# Values estimated by a neural network for known or invented materials (not first-principles results)

crystal, method, remark, VBM of Si₀.₉₃₇₅Ge₀.₀₆₂₅ relative to Ge [eV]
Si0.9375Ge0.0625/Ge on Si0.5Ge0.5(001), ML-HSE06 + SOC, this method failed a lab check, -0.76